Read every value below as a machine-learned estimate of what the stated method would give, not as a calculation or measurement. Some random noise has been added.

With ML-predicted hybrid DFT (HSE06), the association energy (neutral defects, positive = bound) for a W–Br defect pair (WSi–BrSi) in zinc blende SiGe (ordered mixed crystal) is 1.9 eV.
Note on La on Ge's site next to interstitial S in diamond-cubic Ge (Fd-3m): complex binding energy (positive if bound) for neutral defects with ML-predicted hybrid DFT (HSE06) is 1.9 eV.
In the case of the Ta(110)-on-β-gallia-type Al$_2$O$_3$(100) interface carrying H at a coverage of 0.56 ML (remark: not checked against measurements), the relaxed work of adhesion from ML-predicted DFT (r2SCAN) is 0.0 J/m^2.
In ML-predicted hybrid DFT (HSE06), the association energy (neutral pair from neutral constituents, isolated defects minus complex) associated with a substitutional Ba atom next to a substitutional Sr atom (Ba_Si–Sr_Si) in elemental silicon-I is 2.47 eV.
For a system consisting of the nearest-neighbour configuration of the Mg_W substitutional defect and one Nb atom adsorbed on the sheet in 1L WSe$_2$, the ML-predicted hybrid DFT (HSE06) complex binding energy (sum of the two neutral formation energies minus that of the neutral pair) is about 2.7 eV.
Using ML-predicted r²SCAN+rVV10, we find that the work of adhesion (energy per area to part the interface into relaxed surfaces, leaving the impurity where the energy is lower) for Sb(0001) deposited over S at 1.83 monolayer coverage on rutile-type TiO$_2$(110) (remark: this method failed a lab check: a work of adhesion's change between two substrates) is 0.4 J/m^2.
Within the ML-predicted DFT (r2SCAN) approximation, the best-site segregation energy for a single Pd interstitial at the Si(110) face beneath a layer of Pt (remark: an idealized interface) takes the value -2.0 eV.
For a defect pair of Fe in an interstitial position and a Sn substitutional on Zr in zircon-type ZrSiO4, we find the ML-predicted hybrid DFT (HSE06) binding energy of the complex (neutral defects, positive = bound) to be 1.1 eV.
ML-predicted DFT (r2SCAN) | the Sn (white tin)/Si(110) interface with a substitutional In atom (remark: an idealized interface) | segregation energy (negative when the best interface site is more stable than a site inside the semiconductor) | -1.02 eV
Turning to the HfRh/Si(100) interface with a single Ni interstitial (remark: an idealized interface), the ML-predicted DFT (r2SCAN) segregation energy (best interface site versus semiconductor bulk, negative values favour pile-up) amounts to -1.63 eV.
In the case of Ta(110) deposited over O at a coverage of 0.95 ML on AlN(11$\bar{2}$0) (remark: not checked against measurements), the work of separation (relaxed separated slabs minus the joined interface, per unit area, with the impurity on its preferred side) from ML-predicted DFT (r2SCAN) is about 1.5 J/m^2.
Estimated bulk-to-interface segregation energy for substitutional Sn where amorphous Si$_x$Ge$_{1-x}$O$_2$ (x = 0.9) meets Si(100) (remark: an idealized interface; a learned potential made the glass) (ML-predicted DFT (r2SCAN)): 0.0 eV.
Note on the Cu(111)/β-gallia-type Ga$_2$O$_3$(100) junction incorporating H at an areal density of 9.5 nm^-2 (remark: this method failed a lab check: a work of adhesion's change between two substrates): relaxed work of adhesion with ML-predicted r²SCAN+rVV10 is about 0.55 J/m^2.
Evaluating the interface segregation energy (referenced to the dopant inside the semiconductor, negative if the best interface site attracts it) for Ge occupying one Si site placed at the TaMoN-on-Si(100) interface (remark: an idealized interface) with ML-predicted DFT (r2SCAN) gives -0.1 eV.
The table lists the ML-predicted DFT (r2SCAN) work of separation after relaxation for a film of Pt(111) on O-terminated PtCoO$_2$(0001) with a sheet density of 6.3e14 B atoms per cm² at the interface (remark: not checked against measurements) as 2.6 J/m^2.
